Task: estimate the ML-r2SCAN+rVV10 result for a-Ga36B55P9 (at.%, density 2.909 g/cm³) (remark: a learned potential made the glass).
Answer: ΔE_form 0.2 eV atom⁻¹

Q: What does ML-r2SCAN+rVV10 give for a-Ta2O5–TeO2–PbO (27.4 mol% Ta2O5, 53.5 mol% TeO2, 19.1 mol% PbO) (remark: a learned potential made the glass)?
A: The ΔE_form is -2.1 eV atom⁻¹.

Task: estimate the ML-r2SCAN+rVV10 result for a-HfO2-ZrO2-SiO2 (molar ratio 50:29:21) (remark: a learned potential made the glass).
Answer: ΔE_form -3.5 eV atom⁻¹

Task: estimate the ML-r2SCAN+rVV10 result for a-Nb2O5–Al2O3–SiO2–La2O3 (49.5 mol% Nb2O5, 30.3 mol% Al2O3, 16.5 mol% SiO2, 3.7 mol% La2O3) (remark: a learned potential made the glass).
Answer: ΔE_form -3.0 eV atom⁻¹

Task: estimate the ML-r2SCAN+rVV10 result for a-ZrO2–MgO (85 mol% ZrO2, 15 mol% MgO) (remark: a learned potential made the glass).
Answer: ΔE_form -3.6 eV atom⁻¹

Task: estimate the ML-r2SCAN+rVV10 result for a-HfO2–ZnO (80 mol% HfO2, 20 mol% ZnO) (remark: a learned potential made the glass).
Answer: ΔE_form -3.4 eV atom⁻¹

Q: What does ML-DFT-r2SCAN give for Ca58Hf34P8 metallic glass (at.%) (remark: a learned potential made the glass)?
A: The ΔE_form is 0.0 eV atom⁻¹.

Task: estimate the ML-r2SCAN+rVV10 result for amorphous Zr61Al22Mg13Fe4 oxide (remark: a learned potential made the glass).
Answer: ΔE_form -3.5 eV atom⁻¹

Q: What does ML-r2SCAN+rVV10 give for amorphous Si38Nb33P29 oxide (remark: a learned potential made the glass)?
A: The ΔE_form is -2.7 eV atom⁻¹.

Q: What does ML-r2SCAN+rVV10 give for a-SnO2–GeO2–Ga2O3 (54.1 mol% SnO2, 37.8 mol% GeO2, 8.1 mol% Ga2O3) (remark: a learned potential made the glass)?
A: The ΔE_form is -1.7 eV atom⁻¹.

Q: What does ML-r2SCAN+rVV10 give for a-C77Si23 (density 2.180 g/cm³) (remark: a learned potential made the glass)?
A: The ΔE_form is 0.6 eV atom⁻¹.

Task: estimate the ML-r2SCAN+rVV10 result for amorphous Co52Ge33La15 oxide (remark: a learned potential made the glass).
Answer: ΔE_form -2.1 eV atom⁻¹